Estimates, from a fitted model

Table. ML-estimated bulk modulus [GPa].
CrHfP 175
Al₇O₃ 115
Sn₂C₃ 154
Ti2AsC 177
Cs0.85Rb0.15F 25.7
NiSn2 (P6222) 97
Hg₂P₆ 48.3
Zn₄FeB₄Ir₂O₁₅ 181
BaLi3 11.0
LaGe₃ 67
Ba3Be3H19Re 32.8
Mn₃Li₂O₇ 113
CaTi0.47Si1.53O5 125
CuTiP₂O₈ 72
Sr₀.₀₂₈₃Fe₀.₉₁₄₇O 159
Co₃.₀₅Ga₀.₉₅ 175